ML-r²SCAN gives BaPtSiO6 (P312) (T = 300 K) a kL (no isotope scattering) of 5.1 W m-1 K-1. ML-r2SCAN+rVV10 gives Tl3AlSi2Te6 (P-31c) (T = 300 K) a kL (no isotope scattering) of 0.41 W m-1 K-1. ML-r²SCAN predicts that CuInO2 (P63/mmc) (T = 300 K) has a kL (no isotope scattering) of 31.1 W m-1 K-1. ML-r2SCAN+rVV10 gives BaSrMgTe3 (Pnma) (T = 300 K) a kL (no isotope scattering) of 1.06 W m-1 K-1. ML-r²SCAN gives CaMgCo4O8 (Fmmm) (temperature: 300) an average lattice thermal conductivity κL at 300 K without isotope scattering (Boltzmann transport equation, r2SCAN) of 20.2 W m-1 K-1. ML-r²SCAN gives Li2HfBRh2SbSi (R3m) (temperature: 300) an average lattice thermal conductivity κL at 300 K without isotope scattering (Boltzmann transport equation, r2SCAN) of 6.8 W m-1 K-1. ML-r²SCAN gives Ba2ZnAsP (Pmmn) an average lattice thermal conductivity κL at 300 K without isotope scattering (Boltzmann transport equation, r2SCAN) of 1.89 W m-1 K-1. ML-r²SCAN predicts that MgScAl3SnP6 (P1) (temperature: 300) has an average lattice thermal conductivity κL at 300 K without isotope scattering (Boltzmann transport equation, r2SCAN) of 19.0 W m-1 K-1. ML-r²SCAN predicts that Sr3CaGa4B4O12F8 (P-62c) has an average lattice thermal conductivity κL at 300 K without isotope scattering (Boltzmann transport equation, r2SCAN) of 1.27 W m-1 K-1. ML-r²SCAN predicts that BaZn2As2 (Pnma) (T = 300 K) has a kL (no isotope scattering) of 2.10 W m-1 K-1. ML-r2SCAN+rVV10 predicts that Ca6Sb2AsP (P21/c) (at 300 K) has a kL (no isotope scattering) of 1.05 W m-1 K-1. ML-r²SCAN predicts that Be3Ti2ZrN6 (C2/m) (T = 300 K) has a kL (no isotope scattering) of 6.3 W m-1 K-1.